Estimates for ideal, clean interfaces

ML-estimated r2SCAN+rVV10 predicts that cubic LaRu₂ (111) on top of fcc Pd (110) has a W_sep of 3.98 J/m².
ML-estimated r2SCAN+rVV10 gives P4/mbm Ta3B2(110) on I41/amd Sn(101) a W_sep of 3.36 J/m².
ML-estimated r2SCAN+rVV10 gives tetragonal CoSn₂ (101) on top of cubic HfRu (100) a W_sep of 3.51 J/m².
ML-estimated r2SCAN+rVV10 predicts that hexagonal C (0001) on top of tetragonal LaCuOSe (101) (remark: this method failed a lab check: work of separation) has a W_sep of 0.36 J/m².
ML-estimated r2SCAN+rVV10 predicts that cubic GeTe (111) on top of rhombohedral NaRhO₂ (101̄4) has a W_sep of 1.08 J/m².
ML-estimated r2SCAN+rVV10 predicts that hexagonal TaB₂ (101̄1) on top of cubic YPd₃ (100) has a W_sep of 3.4 J/m².
ML-estimated r2SCAN+rVV10 predicts that monoclinic Ni₃Sn₄ (001) on top of tetragonal WB (112) has a W_sep of 2.73 J/m².
ML-estimated r2SCAN+rVV10 predicts that rhombohedral PdCoO₂ (0001) on top of orthorhombic ZrPtGe (001) has a W_sep of 4.49 J/m².